| formula | space group | theory | optical absorption per unit volume of a small spherical particle in water between 400 and 700 nm [μm²/μm³] |
|---|---|---|---|
| hexagonal DySiGePt6 | P-6m2 | ML-DFT (r2SCAN) | 13 |
| BaLaSiPd2Au11 | Pm | ML-DFT (r2SCAN) | 21 |
| orthorhombic Ga2CuFeLa | Imm2 | ML-DFT (r2SCAN) | 17 |
| orthorhombic Ru6RhCa2 | Amm2 | ML-DFT (r2SCAN) | 11 |
| Co3Rh4Ir2Pt6 | Fmm2 | ML-DFT (r2SCAN) | 9 |
| orthorhombic Re2MoB6 | Cmcm | ML-DFT (r2SCAN) | 10 |
| orthorhombic W3Pd3Ta2Hf | Cmmm | ML-DFT (r2SCAN) | 11 |
| orthorhombic Ru3Rh5Ba | Cmcm | ML-DFT (r2SCAN) | 10 |
| trigonal dimagnesium carbide | P-3m1 | ML-r²SCAN+rVV10 | 17 |
| orthorhombic RhPdCo8Zn10Sc4 | Pmc21 | ML-DFT (r2SCAN) | 15 |
| monoclinic Sn3PdMg3 | C2/m | ML-DFT (r2SCAN) | 11 |
| cubic GeZr7 | Fm-3m | ML-DFT (r2SCAN) | 14 |